Approximate values: calculated results with some random noise added.

Applied to Sn migration by the interstitial mechanism in GeO2 (P3121, α-quartz, charge +4) (remark: r2SCAN's barrier changed by -0.35 eV from the smaller supercell to the larger, so it may not be converged in the cell's size), approximate r²SCAN gives the migration energy barrier along the [0 0 1] direction as about 1.3 eV.
What does approximate r²SCAN give for the migration barrier in the (0 0 1) plane of C migration by the vacancy mechanism in BeO (P63mc, wurtzite, on O's site, paired with a vacancy of O, charge 0)? 3.0 eV.
Based on approximate HSE, the migration barrier in the (0 0 1) plane for migration of the Au interstitial in tungsten selenide (WSe2) (P63/mmc, bulk 2H, q=+1) (remark: r2SCAN's barrier changed by -0.12 eV from the smaller supercell to the larger, so it may not be converged in the cell's size) is estimated at about 0.2 eV.
Question: For Ni migration by the interstitial mechanism in Y3Al5O12 (Ia-3d, garnet, charge 0), what is the migration barrier in all three dimensions in approximate HSE? Answer: about 0.7 eV.
If you need the migration barrier in all three dimensions for V_Ta-mediated Ti_Ta diffusion in tantalum carbide (TaC) (Fm-3m, rock-salt) (remark: The lowest form has the vacancy as far from the guest as the definition allows, so they may repel, and be kept together only by the definition), approximate r²SCAN gives about 5.28 eV.
What does approximate r²SCAN give for the migration barrier in all three dimensions of Fe migration by the vacancy mechanism in Al2O3 (R-3c, corundum, on Al's site, paired with a vacancy of Al, charge -3, unpaired electrons: 5) (remark: 1 of the search's elastic bands or relaxations gave no result, which could hide a lower path)? 2.1 eV.
With exchange and correlation described by approximate r²SCAN, the migration barrier in all three dimensions for migration of the Mn interstitial in Si (q=+1, unpaired electrons: 4) is about 0.75 eV.
The migration energy barrier along the [0 1 1] direction obtained with approximate r²SCAN for V_Ti-mediated Ru_Ti diffusion in titanium silicide (TiSi2) (Fddd, C54) is 4.4 eV.
